Q: What does ML-r2SCAN+rVV10 with HSE06 band edges give for HfSiO₄ (100) with a TiN (100) overlayer (remark: this method failed a lab check)?
A: The electron barrier is 1.81 eV.